Within ML-r2SCAN+rVV10, the LaMg3 (111)/Ta3Al2C (100) interface, fit 4 (remark: this method failed a lab check) is found to have a work of separation W_sep of 3.00 J m-2.
Within ML-r2SCAN+rVV10, Fd-3m NdMg2(111) on C2/c Pd5B2(11-1) (remark: this method failed a lab check) is found to have a work of separation W_sep of 3.27 J m-2.
Within ML-r2SCAN+rVV10, the CuBr (110)/BiNbO4 (010) interface (remark: this method failed a lab check) is found to have a work of separation W_sep of 0.40 J m-2.
the trigonal Si3N4 (10-10)/PbSe (110) interface was studied in ML-r2SCAN+rVV10 (remark: this method failed a lab check), where its work of separation W_sep equals 1.46 J m-2.
Within ML-r2SCAN+rVV10, the La3TaO7 (110)/WSe2 (0001) interface (remark: this method failed a lab check) is found to have a work of separation W_sep of 0.39 J m-2.
Within ML-r2SCAN+rVV10, the NbB (010)/TiIr3 (111) interface (remark: this method failed a lab check) is found to have a work of separation W_sep of 5.36 J m-2.
the CdCN2 (11-20)/Ni2In3 (01-11) interface was studied in ML-r2SCAN+rVV10 (remark: this method failed a lab check), where its work of separation W_sep equals 1.04 J m-2.
the Nb2GaC (0001)/ZnIn2Se4 (100) interface was studied in ML-r2SCAN+rVV10 (remark: this method failed a lab check), where its work of separation W_sep equals 2.50 J m-2.